## calcium metasilicate [R3m, no. 160]
ML-r2SCAN results
isotopically pure average lattice thermal conductivity at 300 K (r2SCAN, BTE): 13.3 W m⁻¹ K⁻¹